Estimated by a model fitted to DFT

crystal & functional & remark & W_sep [J/m²] \\
\hline
Ta₂C (0001) on a RbYS₂ (0001) substrate & ML-r²SCAN+rVV10 & this method failed a lab check: work of separation & 0.34 \\
PbTe (111) on a RbHoS₂ (101̄4) substrate & ML-r²SCAN+rVV10 & - & 0.42 \\
CuAu₃ (111) on a WC (101̄0) substrate & ML-r²SCAN+rVV10 & - & 2.44 \\
K(110) on PbO(001) (litharge structure) & ML-r²SCAN+rVV10 & this method failed a lab check: a work of adhesion's change between two substrates & 0.32 \\
Ru (101̄1) on a CoGe₂ (201) substrate & ML-r²SCAN+rVV10 & - & 4 \\
Pm-3m ScAl3(110) on Cmcm TaB(010) & ML-r²SCAN+rVV10 & - & 3.88 \\
Pt₂Si (100) on a FePt (101) substrate & ML-r²SCAN+rVV10 & - & 3.25 \\
P-3m1 Hf2N2S(0001) on P-3m1 CaZn2As2(0001) & ML-r²SCAN+rVV10 & - & 0.74 \\
HoS (100) on a ZrTe₅ (010) substrate & ML-r²SCAN+rVV10 & - & 0.66 \\
AuSn (101̄0) on a cubic PbTiO₃ (100) substrate & ML-r²SCAN+rVV10 & this method failed a lab check: work of separation & 0.66 \\
RuO₂ (100) on a LaCd (110) substrate & ML-r²SCAN+rVV10 & - & 3.72 \\
In₂Se₃ (101̄0) on a K₂S₃ (100) substrate & ML-r²SCAN+rVV10 & - & 0.46 \\
LaCu₂ (0001) on a TiIr₃ (111) substrate & ML-r²SCAN+rVV10 & - & 3.62 \\
Rh (001)/Sr-terminated SrSnO₃ (010) stack & ML-r²SCAN+rVV10 & this method failed a lab check: a work of adhesion's change between two substrates & 1.23 \\
Mo₅Si₃ (100) on a rhombohedral Ga₂O₃ (101̄1) substrate & ML-r²SCAN+rVV10 & this method failed a lab check: work of separation & 3.04 \\
Immm Ti3B4(001) on P6/mmm SrPd5(11-21) & ML-r²SCAN+rVV10 & - & 3.99 \\
NiTe₂ (0001) on a CuAu₃ (111) substrate & ML-r²SCAN+rVV10 & - & 1.18 \\
Cu(111) on W5Si3(101) (W5Si3 structure) & ML-r²SCAN+rVV10 & this method has passed no lab check, and failed one on pairs that react & 3.56 \\
YSi (010) on a LaNi₂ (100) substrate & ML-r²SCAN+rVV10 & - & 2.13 \\
Pb (001)/NaF (001) stack & ML-r²SCAN+rVV10 & this method failed a lab check: a work of adhesion's change between two substrates & 0.23 \\
TmAu (110) on a Cu₂O (110) substrate & ML-r²SCAN+rVV10 & this method failed a lab check: work of separation & 3.02 \\
Pd₁₆S₇ (110) on a Ni₃Ge (110) substrate & ML-r²SCAN+rVV10 & - & 3.68 \\
ZrTe₃ (101̄) on a PdTe (101̄0) substrate & ML-r²SCAN+rVV10 & - & 0.58 \\
V₂AlC (0001) on a PtAl (100) substrate & ML-r²SCAN+rVV10 & - & 4.29 \\